To the reader: each result here is what a machine-learned model estimates the named functional would give, not a calculation or measurement. Some random noise has been added.

Modelling Nb-ended 211 MAX-type Nb2AlC(0001) covered first with 1.1e15 atoms/cm² of Cl and then with In(101) (remark: this method has passed no lab check, and failed one on pairs that react) with estimated r2SCAN+rVV10, one finds that the relaxed work of adhesion is 0.3 J/m².
For Pd(111) bonded to rock salt-type TiN(110) with 13.6 atoms/nm² of Mn in between (remark: not checked against measurements), the estimated r2SCAN relaxed work of separation (cost per unit area of detaching the film, with the impurity on the more favourable face) is 3.95 J/m².
For an overlayer of Pd(001) on ζ-Fe2N-type W2C(111) with an amount of B equivalent to 0.93 ML at the buried interface (remark: this method has passed no lab check, and failed one on pairs that react), the film-substrate work of separation (including relaxation, with the impurity remaining on the surface where it is more stable) expected from estimated r2SCAN+rVV10 is 3.61 J/m2.
This section concerns Au(001)/TiSi(110) (FeB structure) with Mn at an areal density of 5.4 nm^-2 between film and substrate (remark: this method has passed no lab check, and failed one on pairs that react), whose relaxed adhesion energy (work per area to split the interface, minimized over which surface keeps the impurity) in estimated r2SCAN+rVV10 is about 3.1 J/m².
In the case of Ta2C(0001) (anti-CdI2 structure) coated with Li(110), with 7.4 atoms/nm² of C at the boundary (remark: this method has passed no lab check, and failed one on pairs that react), the relaxed separation energy per unit area from estimated r2SCAN+rVV10 is 3.1 J/m².
Going by estimated r2SCAN, the work of separation (relaxed separated slabs minus the joined interface, per unit area, with the impurity on its preferred side) for W(110)/V-ended V3Si(001) (A15 structure) with S at 0.25 monolayer coverage between film and substrate (remark: not checked against measurements) should be 2.40 J/m2.
[estimated r2SCAN] The relaxed work of adhesion for Cr(110) on TaN(001) (rock salt structure) with O at 0.60 monolayer coverage where the two meet (remark: not checked against measurements) is about 2.08 J/m2.
With the estimated r2SCAN+rVV10 functional, the relaxed work of separation (cost per unit area of detaching the film, with the impurity on the more favourable face) for an overlayer of Cu(111) on TiSi-ended Mn5Si3-type Ti5Si3(0001) with 0.56 ML of F at the buried interface (remark: this method has passed no lab check, and failed one on pairs that react) works out to about 0.84 J/m².
In estimated r2SCAN, the relaxed separation work (lower of the values for leaving the impurity on the film or on the substrate) associated with the Co(0001)-on-rhombohedral oxyfluoride-type YOF(0001) interface carrying 5.4 atoms/nm² of H (remark: not checked against measurements) is 0.4 J/m2.
Next is a film of Cu(111) on Mo2N(001) (anti-anatase structure) with an amount of Cl equivalent to 0.40 ML at the interface (remark: not checked against measurements), where estimated r2SCAN puts the relaxed film-substrate work of separation at 0.3 J/m².
Estimated r2SCAN puts the work of separation (relaxed, with the impurity staying on whichever surface gives the lower energy) for PdCoO2(01-12) (delafossite structure) covered first with 11.6 B atoms per square nanometre and then with CuPd(110) (remark: not checked against measurements) at 2.26 J/m2.
Evaluating the work of separation (relaxed separated slabs minus the joined interface, per unit area, with the impurity on its preferred side) for a layer of Pd(001) on a substrate of baddeleyite-type HfO2(111) with 10.3 atoms/nm² of H sandwiched between them (remark: this method failed a lab check: a work of adhesion's change between two substrates) with estimated r2SCAN+rVV10 gives about 0.98 J/m².
For a system consisting of the interface between Pd(111) and polar orthorhombic hafnia-type HfO2(210) containing 2.6 Cr atoms per square nanometre (remark: this method failed a lab check: a work of adhesion's change between two substrates), the estimated r2SCAN+rVV10 relaxed work of adhesion is 1.6 J/m².
Using estimated r2SCAN, we find that the impurity-modified work of separation for Ga(010) bonded to BeO(11-20) (wurtzite structure) with 12.8 atoms of F per square nanometre in between (remark: not checked against measurements) is 0.81 J/m².
When an overlayer of Cu(001) on TaB(111) (CrB structure) with 3/4 ML of C at the buried interface (remark: not checked against measurements) is treated with estimated r2SCAN, the work of separation (relaxed separated slabs minus the joined interface, per unit area, with the impurity on its preferred side) is 1.7 J/m².
With exchange and correlation described by estimated r2SCAN+rVV10, the interfacial work of separation (both surfaces relaxed, impurity retained by the one that binds it more strongly) for a layer of In(101) on a substrate of B-ended TaB2(0001) (aluminium diboride structure) with 2.7 atoms of Ti per square nanometre sandwiched between them (remark: this method has passed no lab check, and failed one on pairs that react) is about 2.2 J/m².
Within estimated r2SCAN+rVV10, the relaxed work of separation (impurity left on the energetically preferred surface) for the Mo(110)/Mo-ended SrMoO3(001) (cubic perovskite structure) interface with 6.4 atoms/nm² of Cl (remark: this method has passed no lab check, and failed one on pairs that react) comes to 0.5 J/m².
